ReSi on AlGaAs2(001)
functional: ML-DFT-r2SCAN
interface energy: 1.7 J/m²

CoAl deposited on AlGaAs2 (001)
functional: ML-DFT-r2SCAN
interface energy: 1.4 J/m²

NiP deposited on InAs (100)
functional: ML-DFT-r2SCAN
interface energy: 1.1 J/m²

LaCu2 deposited on GaSb (110)
functional: ML-DFT-r2SCAN
interface energy: -1.0 J/m²

LaOs2 on Si(110)
functional: ML-DFT-r2SCAN
interface energy: -0.8 J/m²

Mo8P5 deposited on AlGaN2 (10-10)
functional: ML-DFT-r2SCAN
interface energy: 1.9 J/m²

HfRh3 deposited on ZnTe (110)
functional: ML-DFT-r2SCAN
interface energy: 0.7 J/m²

RuB2 on Si(111)
functional: ML-DFT-r2SCAN
interface energy: 1.0 J/m²